Approximate values from a learned model for possibly hypothetical materials (not first-principles results)

orthorhombic MnCu₂Ba₆ [Immm, orthorhombic] / ML-DFT-r2SCAN / states at the Fermi level 0.80 per eV per atom
orthorhombic RhY₈Se₇ [Cmmm, orthorhombic] / ML-DFT-r2SCAN / states at the Fermi level 0.397 per eV per atom